Estimates, from a fitted model

For each compound: ML-estimated melting point T_m [kelvin]; ML-estimated highest zone-center phonon frequency [cm-1]; ML-estimated thermal conductivity [W/(m K)]; ML-estimated volume per atom [Å³]
LuZrTiRu = 1587, 249, 19.2, 19.87
Sn2SbS2Br3 = 645, 297, 0.68, 29.1
Li2NiBr4 = 806, 329, 1.07, 22.6
RbHo2Ag3S5 = 1360, 310, 0.73, 23.0
AsTeF9 = 349, 798, 0.84, 15.42
Mn2SiO5 = 1658, 999, 4.16, 10.65
Rb4Cs3Pd2ZnCl17 = 657, 352, 0.59, 31.3
germanium dichloride (GeCl2) = 415, 310, 1.57, 26.0